Approximate values from a learned model:

ML-DFT (r2SCAN) predicts that Ti₄Hf₂SiO [P3̄m1] has a reflectivity at 450 nm of 51.3 %. ML-DFT (r2SCAN) gives Sc₄As₃Te [P6₃/mmc] a reflectivity at 450 nm of 39.8 %.